A fitted model's guesses for real and hypothetical materials (not first-principles results)

Formula & Space group & Functional & Result \\
\hline
FeLiTe2 & C2/c & ML-r2SCAN+rVV10 & hole effective mass 0.70 m₀ \\
F2Ga & C2/m & ML-r2SCAN & hole effective mass 1.99 m₀ \\
Ac6Cu3Si3B5N6O15 & P1 & ML-r2SCAN & hole effective mass 2.86 m₀ \\
LaMnO6RuSr & Pc & ML-r2SCAN+U & hole effective mass 1.53 m₀ \\
Ag2Se4SiZn & I-4 & ML-r2SCAN & hole effective mass 0.97 m₀ \\
OPaRbSe2 & P2_1/m & ML-r2SCAN+rVV10 & hole effective mass 2.75 m₀ \\
Rb3K2TlF6 & C2/m & ML-r2SCAN & hole effective mass 5.6 m₀ \\
C4H16Cl2CuN4S8 & P-1 & ML-r2SCAN+rVV10 & hole effective mass 8.7 m₀ \\
C8H11Cl3CuN4O3 & P-1 & ML-r2SCAN+rVV10 & hole effective mass 11.5 m₀ \\
Ag3MnO8P2 & P-1 & ML-r2SCAN+U & hole effective mass 5.0 m₀ \\
Br8CaCs3K3 & R-3m & ML-r2SCAN+rVV10 & hole effective mass 5.9 m₀ \\
Au4PbS4 & P2_1/c & ML-r2SCAN & hole effective mass 0.93 m₀ \\
HgSe4SiTl2 & I-42m & ML-r2SCAN+rVV10 & hole effective mass 0.65 m₀ \\
C16H8N10V2 & Cc & ML-r2SCAN+rVV10 & hole effective mass 7.9 m₀ \\
C2MnO6 & P2_1/c & ML-r2SCAN+U & hole effective mass 5.5 m₀ \\
AlCrMgS4 & Imma & ML-r2SCAN+rVV10 & hole effective mass 1.62 m₀ \\
La2LuO7Sb & P-1 & ML-r2SCAN & hole effective mass 3.3 m₀ \\
In2SiBi6W3O23 & P21/c & ML-r2SCAN & hole effective mass 4.7 m₀ \\
Sr2RuIO6 & P21/c & ML-r2SCAN & hole effective mass 3.5 m₀ \\
Hf2LiN3 & C2/m & ML-r2SCAN & hole effective mass 0.82 m₀ \\
Cd4Cl9Cs3I3Tl & Pnma & ML-r2SCAN+rVV10 & hole effective mass 1.90 m₀ \\
Co3F8Rb2 & R3m & ML-r2SCAN+U & hole effective mass 24.2 m₀ \\
BaFe3La3O12Pt & P1 & ML-r2SCAN+U & hole effective mass 2.33 m₀ \\
LaFePtO6 & P-3 & ML-r2SCAN & hole effective mass 6.0 m₀ \\
MgCo4O8 & R3m & ML-r2SCAN+U & hole effective mass 7.2 m₀ \\
La2CuInS5 & Pnma & ML-r2SCAN & hole effective mass 1.88 m₀ \\
Na2Mg3Cl8 & C2/m & ML-r2SCAN & hole effective mass 4.5 m₀ \\
HgMg8S3Se7Zn & P1 & ML-r2SCAN+rVV10, without spin-orbit coupling, averaged at 300 K, over all directions & average hole effective mass 1.68 m₀ \\
CoTiSbO6 & Cmm2 & ML-r2SCAN+U & hole effective mass 2.04 m₀ \\
AgCLi2O6Si & Immm & ML-r2SCAN & hole effective mass 3.4 m₀ \\
Al3CaCsF14 & I4_1/acd & ML-r2SCAN, averaged at 300 K, over all directions & average hole effective mass 10.0 m₀ \\
C10H5F4VO2 & P-1 & ML-r2SCAN+rVV10 & hole effective mass 16.1 m₀ \\